Machine-learning estimates, not calculations

{"compound": "LaGa2(10-12) deposited on Ba3In2O6(001)", "method": "ML-r²SCAN+rVV10", "remark": "this method failed a lab check: work of separation", "work of separation [J/m²]": 1.3}